Surrogate-model predictions

At the ML-estimated r2SCAN+rVV10 level, R-3m SrSn2As2(0001) on Fm-3m ThGe(100) shows a work of separation of 0.81 J/m².
According to ML-estimated r2SCAN+rVV10, In(101) on SrMoO4(112) (scheelite structure) (remark: this method failed a lab check: a work of adhesion's change between two substrates) has a work of separation of 0.48 J/m².
At the ML-estimated r2SCAN+rVV10 level, a film of Ni3Se2(10-11) (R32) on AlAs(110) (F-43m) (remark: this method failed a lab check: work of separation) shows a work of separation of 0.75 J/m².
According to ML-estimated r2SCAN+rVV10, a film of WN(10-12) (P-6m2) on Pt(110) (Fm-3m) has a work of separation of 5.75 J/m².
According to ML-estimated r2SCAN+rVV10, a film of V2AlC(10-10) (P63/mmc) on Pa(110) (I4/mmm) has a work of separation of 3.13 J/m².
According to ML-estimated r2SCAN+rVV10, P-3m1 MgBr2(0001) on Pn-3m Ag2O(110) has a work of separation of 0.42 J/m².
According to ML-estimated r2SCAN+rVV10, Cu(001) in contact with Ti2N(101) (anti-rutile structure) (remark: this method has passed no lab check, and failed one on pairs that react) has a work of separation of 2.82 J/m².
At the ML-estimated r2SCAN+rVV10 level, a film of K3P(10-10) (P63/mmc) on BaNiO3(10-10) (P63/mmc) shows a work of separation of 1.03 J/m².